Neural-network predictions for materials that may not exist (not simulated directly).

PaOI3 (P42/mnm) | ML-r²SCAN+rVV10 | hole mass 1.17 m_e
B3 Li1 Na1 Si1 (#186) | ML-DFT-r2SCAN | hole mass 0.76 m_e
Cr1 Fe3 Li3 O8 (#166) | ML-r²SCAN+U | hole mass 3.09 m_e
Al2 Se2 Te2 Zn1 (#1) | ML-r²SCAN+rVV10 | hole mass 0.71 m_e
Li2 O6 Pb1 Te1 (#164) | ML-r²SCAN+rVV10 | hole mass 3.4 m_e
Mg7 Sb10 (#43) | ML-DFT-r2SCAN | hole mass 0.98 m_e
TaCr6Sb2Pb3O24 (P-1) | ML-r²SCAN+U | hole mass 3.6 m_e
K2Ba2Ge2O7 (P-3) | ML-DFT-r2SCAN | hole mass 8.6 m_e
BaSiP2 (C2/c) | ML-r²SCAN+rVV10 | hole mass 1.45 m_e
KAgPb2I6 (R3) | ML-r²SCAN+rVV10 | hole mass 1.03 m_e
Au6 Cs1 Ir2 O13 Rb1 (#11) | ML-DFT-r2SCAN | hole mass 2.49 m_e
C2H2Au3Br2N3 (P2/c) | ML-r²SCAN+rVV10 | hole mass 0.84 m_e
Ca3 F8 K2 (#10) | ML-DFT-r2SCAN | hole mass 13.0 m_e
KIn3Cl4 (R3m) | ML-r²SCAN+rVV10 | hole mass 0.75 m_e
Cl3 Gd2 H2 I1 (#156) | ML-r²SCAN+rVV10 | hole mass 1.89 m_e
C12H13N5Te2S (P-1) | ML-r²SCAN+rVV10 | hole mass 4.3 m_e
Cl8 Li1 Na1 Y2 (#65) | ML-r²SCAN+rVV10 | hole mass 2.54 m_e
Al2 Hf1 S5 (#141) | ML-r²SCAN+rVV10 | hole mass 0.95 m_e
K3 Li6 O30 Rh9 Ru2 Zr4 (#12) | ML-DFT-r2SCAN | hole mass 8.1 m_e
Ag1 Br6 Na2 P1 (#146) | ML-r²SCAN+rVV10 | hole mass 1.02 m_e
Fe2 O21 Sb1 V7 (#15) | ML-r²SCAN+U | hole mass 19.2 m_e
Sr4La2Nb2Ge3N10 (P1) | ML-DFT-r2SCAN | hole mass 1.32 m_e
F1 H5 N7 O2 (#4) | ML-r²SCAN+rVV10 | hole mass 14.1 m_e
As2 Cu1 O7 Sn1 (#2) | ML-DFT-r2SCAN | hole mass 14.7 m_e